Estimates, from a fitted model

# ML-estimated band gap E_g [eV]; ML-estimated thermal conductivity [W/mK]; ML-estimated Debye temperature Θ_D [kelvins]; ML-estimated bulk modulus [gigapascals]; ML-estimated formation enthalpy [eV/atom]
S2P2O11 (P21/c) = 7.96 4.16 428 31.3 -1.81
GaAs<sub>0.94</sub>P<sub>0.06</sub> = 1.46 16.9 349 75 -0.42
TbNdSe<sub>3</sub> = 1.54 1.17 235 71 -2.13
NaHf<sub>2</sub>BiS<sub>6</sub> (P4mm) = 1.50 0.87 236 48.1 -1.32
Tb2CCl2 = 0.53 3.84 248 41.5 -1.77
Tb<sub>3</sub>V<sub>8</sub>ZnBi<sub>3</sub>O<sub>30</sub> = 2.53 2.09 354 107 -2.50
Zn<sub>0.93</sub>Ga<sub>0.1</sub>P<sub>0.07</sub>S<sub>0.9</sub> = 2.89 4.48 344 75 -0.97
Na2HfTeO6 = 3.63 3.46 527 140 -2.33
CsNdGaP<sub>2</sub>HO<sub>9</sub> = 5.93 1.45 369 57 -2.69
Zn<sub>0.25</sub>Ba<sub>0.75</sub>AgPS<sub>4</sub> = 3.13 0.65 230 35.8 -0.92
TlBi<sub>2</sub>S<sub>4</sub>F = 1.23 0.60 177 40.9 -0.65
GaCuP<sub>2</sub>Cl<sub>3.25</sub>Br<sub>0.75</sub> = 2.66 1.05 192 18.8 -0.82
Sn<sub>0.28</sub>Te<sub>0.46</sub>Pb<sub>0.54</sub>Se<sub>0.72</sub> = 0.33 0.461 149 31.4 -0.41
TeAsH3Ir6F24 = 2.28 1.47 206 33.8 -1.61
NiAs<sub>2</sub>I<sub>2</sub>F<sub>26</sub> = 4.38 1.22 210 14.7 -1.78
Nd<sub>0.4</sub>Sm<sub>1.6</sub>Hf<sub>2</sub>S<sub>7</sub> (Fd-3m) = 1.58 0.90 286 83 -2.08
H1.8Al0.2 = 8.09 4.60 336 5.1 0.10
NdSbS4 = 1.86 1.28 248 48.2 -1.12
Bi<sub>1.99</sub>Ca<sub>0.01</sub>Se<sub>3</sub> = 0.32 1.21 180 40.4 -0.30
KCs<sub>2</sub>GaCl<sub>6</sub> = 5.37 0.62 169 16.8 -2.04
Na<sub>2</sub>Sn<sub>2</sub>Mg<sub>0.12</sub>Hg<sub>2.88</sub>S<sub>8</sub> = 2.46 0.71 169 27.1 -0.61
CaTa<sub>2</sub>V<sub>2</sub>O<sub>11</sub> = 2.61 2.69 391 85 -2.88
CaY2PdO5 = 2.39 2.55 445 143 -3.06
La3NiAlS7 (P63) = 1.93 1.25 289 61 -1.93